ML estimates for materials that may not exist.

Q: What does ML-DFT-r2SCAN give for PbAgF5 [C2/c]?
A: The static dielectric constant ε0 is 8.7.

Q: What does ML-r²SCAN and r²SCAN+rVV10 give for ZnCd2Se3 [Cc]?
A: The static dielectric constant ε0 is 9.8.

Q: What does ML-DFT-r2SCAN give for GaNa2IO6 [R3]?
A: The static dielectric constant ε0 is 8.1.

Q: What does ML-DFT-r2SCAN give for RbK2Li9Nb12O24 [P-31m]?
A: The static dielectric constant ε0 is 13.9.